ML-r²SCAN+rVV10 gives Ti2CCl2/1L-TiS3 a unrelaxed work of separation of 0.3 J/m². ML-HSE06 hybrid DFT predicts that RbZnBrF2 (R-3m, no. 166) has a predicted band gap of 4.9 eV. ML-r2SCAN meta-GGA predicts that RuGaO (Imma, no. 74) has a predicted band gap of 0.0 eV. ML-r2SCAN meta-GGA predicts that a crystalline TiCr electrode on amorphous ZrO2, with 7 interfacial O atoms per nm² (remark: a learned potential made the glass; this method failed a lab check) has an effective work function of 3.7 eV. ML-r2SCAN meta-GGA gives GeV4Se8 (F-43m, no. 216) a mean linear thermal expansion at 300 K of 12 ppm/K. ML-r²SCAN+rVV10 gives a C2/m Ga4GeO8(001)/F-43m SiC(110) junction (remark: this method failed a lab check) a work of separation of 2.7 J/m². ML-r²SCAN+rVV10 predicts that the K(110)–YB2(10−11) interface (remark: this method failed a lab check) has a work of separation of 0.7 J/m². ML-r2SCAN meta-GGA predicts that AlPtCoIn (F-43m, no. 216) has a bulk modulus of 161 GPa. ML-r²SCAN+rVV10 gives the (0001) surface of CaGa2Sb2 (R-3m) a surface energy of 0.8 J/m². ML-r2SCAN meta-GGA gives a-Te0.79Ge0.21Ox (remark: a learned potential made the glass) a static dielectric constant of 18. ML-r²SCAN with HSE06's shift predicts that amorphous Mo85Zr15 oxynitride with 20% N (remark: a learned potential made the glass; this method failed a lab check) has a predicted Tauc gap of 3.4 eV. ML-r²SCAN+rVV10 gives a P42/mnm MgF2(110)/R-3m CuRhO2(11-20) junction (remark: this method failed a lab check) a work of separation of 0.9 J/m². ML-r²SCAN+rVV10 predicts that Pt(110)/1L-SnS2 has a unrelaxed work of separation of 2.2 J/m². ML-r²SCAN+rVV10 gives BeSiN2 (P42/nmc) a mean lattice thermal conductivity with one isotope of each element at 300 K by the Boltzmann equation in r2SCAN of 228 W/(m K). ML-r²SCAN+rVV10 with HSE06 band edges gives Tb_La in La2CuGaSe5 (Cmc21, no. 36) (growth conditions giving the lowest defect formation energy) (remark: further charges may be stable) a formation energy with Fermi level in mid gap of 0.3 eV. ML-HSE06+SOC gives the Cd0.6875Zn0.3125Se/Mg0.75Hg0.25Se heterojunction on InAs0.25P0.75(110) (remark: this method failed a lab check) a hole barrier from the first layer into the second of 0.3 eV. ML-r²SCAN+rVV10 gives Ca15Sn3Ge2Te10Se10 (P4/mmm, no. 123) a shear modulus of 30 GPa. ML-r2SCAN meta-GGA predicts that the Pt2Si/InAlAs2(110) metal-semiconductor junction has an interface energy of 0.7 J/m². ML-r²SCAN+rVV10 predicts that (C6H18N2)Cl2 (P4/mmm) has a mean electron mass of 1.1 electron masses. ML-r2SCAN meta-GGA gives YZrP2 (R-3m) a plasma frequency of 5.0 eV. ML-HSE06 hybrid DFT predicts that Co_Zn in SrZnPF (P4/nmm, no. 129) (remark: further charges may be stable) has a transition level above valence band (+1/0) of 0.1 eV. ML-r²SCAN+rVV10 gives V_Te^{0} in Ba4Sr12LaAsTe16 (I4/m, no. 87) (Te-rich conditions) a defect formation energy of 4.6 eV. ML-r²SCAN+rVV10 gives the (031) surface of NbIAs2Cl (Immm, no. 71) a surface energy of 0.3 J/m². ML-r2SCAN meta-GGA predicts that the (10-11) surface of Sb3Cu (P63/mmc, no. 194) has a surface energy of 0.3 J/m².